Surrogate-model predictions for possibly hypothetical materials (not simulated directly)

ML-r²SCAN predicts that melt-quenched amorphous Si₃₁.₈Ta₁.₃O₆₆.₉ (remark: a learned potential made the glass) has a formation energy of -2.92 eV per atom.

ML-r2SCAN+D3 gives amorphous Ga28S72 (remark: a learned potential made the glass) a formation energy of -0.39 eV per atom.

ML-r²SCAN gives silicon strontium magnesium oxide glass (Sr/(Si+Sr+Mg) = 0.27, Mg/(Si+Sr+Mg) = 0.11) (remark: a learned potential made the glass) a formation energy of -3.05 eV per atom.

ML-r²SCAN predicts that SiSrON glass (36.5 at.% Si, 1.5 at.% Sr, 37.2 at.% O and 24.8 at.% N) (remark: a learned potential made the glass) has a formation energy of -2.08 eV per atom.

ML-r2SCAN+D3 predicts that Se-Sb-S-Si glass (22 at.% Sb, 9 at.% S and 8 at.% Si, balance Se) (remark: a learned potential made the glass) has a formation energy of -0.19 eV per atom.

ML-r²SCAN predicts that amorphous Si61Y29La10 oxynitride with 37% N (remark: a learned potential made the glass) has a formation energy of -2.53 eV per atom.

ML-r2SCAN+D3 predicts that As-Te-S-Si glass (28 at.% Te, 13 at.% S and 5 at.% Si, balance As) (remark: a learned potential made the glass) has a formation energy of 0.04 eV per atom.

ML-r2SCAN+D3 predicts that amorphous Ga18Te82 (remark: a learned potential made the glass) has a formation energy of -0.05 eV per atom.

ML-r²SCAN gives ZrAlTiON glass (18.5 at.% Zr, 15.1 at.% Al, 4.2 at.% Ti, 50.4 at.% O and 11.8 at.% N) (remark: a learned potential made the glass) a formation energy of -2.75 eV per atom.

ML-r²SCAN gives strontium silicon oxide glass (Si/(Sr+Si) = 0.44) (remark: a learned potential made the glass) a formation energy of -3.17 eV per atom.

ML-r²SCAN predicts that SiLaMgON glass (22.7 at.% Si, 13 at.% La, 4.9 at.% Mg, 39.3 at.% O and 20.2 at.% N) (remark: a learned potential made the glass) has a formation energy of -2.54 eV per atom.

ML-r2SCAN+D3 gives Te-C-Sb-Si glass (29 at.% C, 16 at.% Sb and 6 at.% Si, balance Te) (remark: a learned potential made the glass) a formation energy of -0.23 eV per atom.

ML-r2SCAN+D3 predicts that Si-Se-Ge-Te glass (26 at.% Se, 21 at.% Ge and 18 at.% Te, balance Si) (remark: a learned potential made the glass) has a formation energy of -0.06 eV per atom.

ML-r2SCAN+D3 predicts that Te-As-Ga-Si glass (39 at.% As, 9 at.% Ga and 7 at.% Si, balance Te) (remark: a learned potential made the glass) has a formation energy of 0.02 eV per atom.

ML-r2SCAN+D3 gives S-As-Se-Sb glass (20 at.% As, 18 at.% Se and 8 at.% Sb, balance S) (remark: a learned potential made the glass) a formation energy of -0.02 eV per atom.

ML-r²SCAN predicts that SiYON glass (32.3 at.% Si, 3.6 at.% Y, 52.6 at.% O and 11.5 at.% N) (remark: a learned potential made the glass) has a formation energy of -2.59 eV per atom.

ML-r²SCAN gives SiLaON glass (27.8 at.% Si, 8.8 at.% La, 52.6 at.% O and 10.8 at.% N) (remark: a learned potential made the glass) a formation energy of -2.76 eV per atom.

ML-r2SCAN+D3 predicts that amorphous Sb54Se46 (remark: a learned potential made the glass) has a formation energy of -0.11 eV per atom.

ML-r2SCAN+D3 gives S-As-Se-Ga glass (21 at.% As, 21 at.% Se and 9 at.% Ga, balance S) (remark: a learned potential made the glass) a formation energy of -0.13 eV per atom.

ML-r2SCAN+D3 gives Se-Ga-Ge glass (9 at.% Ga and 6 at.% Ge, balance Se) (remark: a learned potential made the glass) a formation energy of -0.09 eV per atom.

ML-r2SCAN+D3 gives S-As-Sb-Si glass (32 at.% As, 28 at.% Sb and 7 at.% Si, balance S) (remark: a learned potential made the glass) a formation energy of -0.12 eV per atom.

ML-r2SCAN+D3 predicts that Zn-Te glass (13 at.% Te, balance Zn) (remark: a learned potential made the glass) has a formation energy of -0.82 eV per atom.

ML-r²SCAN gives amorphous Sb55Mg26Ta19 oxide (remark: a learned potential made the glass) a formation energy of -2.29 eV per atom.

ML-r2SCAN+D3 predicts that amorphous Ge16As12Sb24Se48 (remark: a learned potential made the glass) has a formation energy of -0.10 eV per atom.